Ag2GaCrS4 (space group P-3m1) by ML-r2SCAN+U => elastic tensor component C44 0.8 GPa
Y2Ga8Si (space group P4/mmm) by ML-DFT-r2SCAN => elastic tensor component C44 32.0 GPa
HfZrAu2 (space group P4mm) by ML-DFT-r2SCAN => elastic tensor component C44 78.4 GPa
Ta4Rh5Pt5 (space group I-4) by ML-DFT-r2SCAN => elastic tensor component C44 134.0 GPa
Sm4Mg7Ga3Si3 (space group C2/m) by ML-DFT-r2SCAN => elastic tensor component C44 55.3 GPa
dimanganese trisulfate (space group R-3) by ML-r2SCAN+U => elastic tensor component C44 35.2 GPa
La2Co5S2 (space group P4/mmm) by ML-DFT-r2SCAN => elastic tensor component C44 33.8 GPa
Sc6Bi2P (space group P-62m) by ML-DFT-r2SCAN => elastic tensor component C44 55.4 GPa
CoNi2InN (space group P4/mmm) by ML-DFT-r2SCAN => elastic tensor component C44 65.7 GPa
Eu4FeNi7As8 (space group P3m1) by ML-DFT-r2SCAN => elastic tensor component C44 45.2 GPa
ScWAs3 (space group P-1) by ML-r2SCAN+rVV10 => elastic tensor component C44 64.0 GPa
LaY3Pd7Pt21 (space group Pm) by ML-DFT-r2SCAN => elastic tensor component C44 68.4 GPa
In2Ru3PtO10F2 (space group C2221) by ML-DFT-r2SCAN => elastic tensor component C44 65.7 GPa
Cs2CaGdS4 (space group P2/m) by ML-r2SCAN+rVV10 => elastic tensor component C44 21.3 GPa
Pb2NbVO6 (space group C2/m) by ML-r2SCAN+U => elastic tensor component C44 49.9 GPa
Y2Bi4Ir9S6 (space group R3m) by ML-r2SCAN+rVV10 => elastic tensor component C44 48.3 GPa
Li7Mn9Rh7O32 (space group R3m) by ML-r2SCAN+U => elastic tensor component C44 55.0 GPa
LaMgZnAl2 (space group Imm2) by ML-DFT-r2SCAN => elastic tensor component C44 58.6 GPa
KBiPS5 (space group P-1) by ML-r2SCAN+rVV10 => elastic tensor component C44 9.4 GPa
LuAu2O4 (space group I41/a) by ML-DFT-r2SCAN => elastic tensor component C44 53.6 GPa
MgHfIn2 (space group P4/mmm) by ML-DFT-r2SCAN => elastic tensor component C44 56.4 GPa
Ba7CaCu16O16 (space group I-42m) by ML-DFT-r2SCAN => elastic tensor component C44 19.7 GPa
Ca2LaUO6 (space group Pc) by ML-PBEsol+U => elastic tensor component C44 58.2 GPa
Pr3TaO7 (space group Cmcm) by ML-DFT-r2SCAN => elastic tensor component C44 82.8 GPa
NbNiPtZn (space group I-4m2) by ML-DFT-r2SCAN => elastic tensor component C44 91.7 GPa
Ag3InMg2 (space group P4/mmm) by ML-DFT-r2SCAN => elastic tensor component C44 52.2 GPa
AgGaGeSe4 (space group I-4) by ML-DFT-r2SCAN => elastic tensor component C44 26.3 GPa
Hf4Ir6Ru3Rh (space group I4mm) by ML-DFT-r2SCAN => elastic tensor component C44 180.2 GPa
Nd4Y3Lu9O24 (space group P2/m) by ML-DFT-r2SCAN => elastic tensor component C44 73.9 GPa
Na2Y2Hf7Zr7P20 (space group C2/m) by ML-DFT-r2SCAN => elastic tensor component C44 40.5 GPa
La6SiAs2S3 (space group C2/m) by ML-r2SCAN+rVV10 => elastic tensor component C44 64.8 GPa
Sc3Cu2Ge6Ir4S3 (space group P4/mmm) by ML-DFT-r2SCAN => elastic tensor component C44 40.2 GPa